amorphous As60Sn29Y11 oxide was studied in ML-r²SCAN+rVV10 (remark: a learned potential made the glass), where its average cation coordination number equals 5.0.

amorphous Nb0.89Ta0.08Zr0.03O2.485 was studied in ML-r²SCAN+rVV10 (remark: a learned potential made the glass), where its average cation coordination number equals 5.6.

amorphous SiAlOxNy (Si:Al = 90:10, O:N = 92:8) was studied in ML-r²SCAN+rVV10 (remark: a learned potential made the glass), where its average cation coordination number equals 4.0.

amorphous SiAlCaOxNy (Si:Al:Ca = 64:28:8, O:N = 86:14) was studied in ML-r²SCAN+rVV10 (remark: a learned potential made the glass), where its average cation coordination number equals 4.2.

Within ML-r²SCAN+rVV10, amorphous B76Y24 oxide (remark: a learned potential made the glass) is found to have an average cation coordination number of 4.2.

Within ML-r²SCAN+rVV10, amorphous Sc0.48Al0.28Si0.24O1.62 (remark: a learned potential made the glass) is found to have an average cation coordination number of 5.0.

Within ML-r²SCAN+rVV10, amorphous Si0.62Ti0.22B0.16O1.92 (remark: a learned potential made the glass) is found to have an average cation coordination number of 4.0.

Within ML-r²SCAN+rVV10, amorphous In0.53B0.33Ga0.14O1.5 (remark: a learned potential made the glass) is found to have an average cation coordination number of 4.8.

amorphous Y52Hf26Mo22 oxide was studied in ML-r²SCAN+rVV10 (remark: a learned potential made the glass), where its average cation coordination number equals 6.3.

Within ML-r²SCAN+rVV10, amorphous B0.53Si0.28Ge0.19O1.735 (remark: a learned potential made the glass) is found to have an average cation coordination number of 3.5.

amorphous Si37Ag34La29 oxide was studied in ML-r²SCAN+rVV10 (remark: a learned potential made the glass), where its average cation coordination number equals 5.3.

amorphous Pd54Te46 oxynitride with 44% N was studied in ML-r²SCAN+rVV10 (remark: a learned potential made the glass), where its average cation coordination number equals 4.5.

amorphous TiWOxNy (Ti:W = 89:11, O:N = 13:87) was studied in ML-r²SCAN+rVV10 (remark: a learned potential made the glass), where its average cation coordination number equals 5.3.

amorphous Ga0.61Mg0.23W0.16O1.625 was studied in ML-r²SCAN+rVV10 (remark: a learned potential made the glass), where its average cation coordination number equals 4.7.

amorphous Hf68Al32 oxynitride with 50% N was studied in ML-r²SCAN+rVV10 (remark: a learned potential made the glass), where its average cation coordination number equals 5.3.

amorphous Ta69Si15Y16 oxide was studied in ML-r²SCAN+rVV10 (remark: a learned potential made the glass), where its average cation coordination number equals 5.6.

Within ML-r²SCAN+rVV10, amorphous Ni62Al38 oxide (remark: a learned potential made the glass) is found to have an average cation coordination number of 4.6.

amorphous ZrHfYOxNy (Zr:Hf:Y = 38:34:28, O:N = 70:30) was studied in ML-r²SCAN+rVV10 (remark: a learned potential made the glass), where its average cation coordination number equals 6.0.

amorphous B0.88W0.12O1.68 was studied in ML-r²SCAN+rVV10 (remark: a learned potential made the glass), where its average cation coordination number equals 3.5.

amorphous Te0.57Zn0.41Ti0.02O1.59 was studied in ML-r²SCAN+rVV10 (remark: a learned potential made the glass), where its average cation coordination number equals 4.2.

Within ML-r²SCAN+rVV10, amorphous Al0.46Li0.32Lu0.22O1.18 (remark: a learned potential made the glass) is found to have an average cation coordination number of 4.6.

Within ML-r²SCAN+rVV10, amorphous Si42Y30Al28 oxynitride with 30% N (remark: a learned potential made the glass) is found to have an average cation coordination number of 4.8.

Within ML-r²SCAN+rVV10, amorphous Cr75Na11Ti8Zr6 oxide (remark: a learned potential made the glass) is found to have an average cation coordination number of 5.1.

amorphous Ta0.53Ti0.3Ge0.17O2.265 was studied in ML-r²SCAN+rVV10 (remark: a learned potential made the glass), where its average cation coordination number equals 5.3.